These calculated values have been blurred a little, so none is exact

{"formula": "quartz-type GeO2", "case": "interstitial Cr atom in the +2 charge state, unpaired electrons: 4", "xc": "approximate r2SCAN", "diffusion barrier (along [0 0 1]) [eV]": 0.26}
{"formula": "GaN", "sg": "P63mc", "case": "P_int carrying total charge +3, wurtzite", "xc": "approximate r2SCAN", "kinetic barrier to long-range diffusion (within the (0 0 1) plane) [eV]": 1.32}
{"formula": "ZnO", "case": "Zn-site Ga with an adjacent Zn vacancy, q = -1, wurtzite", "xc": "approximate r2SCAN", "migration barrier (within the (0 0 1) plane) [eV]": 1.39}
{"formula": "Si2N2O", "case": "vacancy-assisted S on N sites (with V_N) carrying total charge +2, orthorhombic", "xc": "approximate r2SCAN", "remark": "At the highest saddle the closed shell isn't the lowest electronic state", "diffusion barrier (along [0 0 1]) [eV]": 4.52}